# Neural-network predictions for known or invented materials (not simulated directly)

Sr<sub>2</sub>GaNbO<sub>6</sub> in Fm-3m, diffusion of interstitial Sr, ion charge: 2, path: the easiest; ML-HSE06 on a learned potential's paths; diffusion barrier: 1.2 eV
BaIrH5 in Pna21, Ir migration by the interstitial mechanism, path: the easiest; ML-r2SCAN on a learned potential's paths; diffusion barrier: 1.0 eV